Estimates, from a fitted model

Columns: ML-estimated lattice thermal conductivity [W/(m K)]; ML-estimated hardness [gigapascals]
Rb2Ir6Se6, 2.68, 3.18
SrIn2Se2O2, 2.17, 2.79
RuGe0.21Sb2Te0.79, 1.38, 4.20
RuGe0.5Sb2Te0.5, 2.00, 4.51
Zn(BiTe2)2, 0.72, 0.98
HfInAu, 8.9, 4.70
Ge0.05Si0.95SbTe3, 0.84, 1.17
Ba2HfO2S2, 2.72, 4.26